# Approximate values from a learned model (not first-principles results)

When Amm2 KNbO3(100) on P63/mmc SrIn2P2(0001) is calculated with ML-r2SCAN+rVV10 (remark: this method failed a lab check), the work of separation per unit area is 0.70 J/m2. We ran an ML model of a dielectric-dependent hybrid+SOC on β-AlGaO3/β-Al0.25In0.25Ga1.5O3 on β-In0.5Ga1.5O3(010) (remark: this method failed a lab check) and found that its E$_{c}$(β-Al$_{0.25}$In$_{0.25}$Ga$_{1.5}$O$_{3}$) - E$_{c}$(β-AlGaO$_{3}$) is -0.93 eV. We ran an ML model of an optimally tuned hybrid with spin-orbit coupling on trigonal GaZn$_{10}$CuS$_{12}$ (P31m, no. 157) and found that its estimated E$_{gap}$ is 2.17 eV. When R-3m Sb2Te3(0001) on C2/m MnPS3(001) is calculated with ML-r2SCAN+rVV10 (remark: this method failed a lab check), the work of separation per unit area is 0.24 J/m2. When F on O's site in BaGe2O5 (Cmce) is calculated with ML-r2SCAN with HSE06 band edges (remark: further charges may be stable), the transition level ε(+1/0) measured from the VBM is 3.89 eV. We ran ML-r²SCAN on an Er contact on ZnS(110) and found that its specific interfacial energy is -4.27 J/m2. We ran ML-r2SCAN+U on rhombohedral TeMo$_{4}$Cl$_{9}$O$_{9}$ (R3, no. 146) and found that its estimated E$_{gap}$ is 1.42 eV. When Zn6Sb3Br2F (I-42d) is calculated with ML-HSE, the estimated E$_{gap}$ is 1.28 eV.